Output of a DFT surrogate for materials that may not exist (not first-principles results)

crystal, space group, system, theory, remark, result
Lu3W on amorphous Al2O3 with 2 O/nm² between them, -, -, ML-DFT (r2SCAN), a learned potential made the glass, unrelaxed work of adhesion 3.82 J/m²
Si0.125Ge0.875/Si0.875Sn0.125 grown on Si0.21875Ge0.78125(001), -, -, ML-HSE06+SOC, this method failed a lab check, conduction band offset of Si0.875Sn0.125 with respect to Si0.125Ge0.875 -0.48 eV
amorphous AlBN2 on Ga2AsSb, -, -, ML-r²SCAN with hybrid band edges, a learned potential made the glass; this method failed a lab check, ΔE_c (barrier for electrons) 2.27 eV
ordered Mg0.5Zn0.5O, "R-3m, no. 166", sulfur dopant on an oxygen site, ML-hybrid DFT (HSE06), further charges may be stable, (0/+1) donor level above the valence band 0.74 eV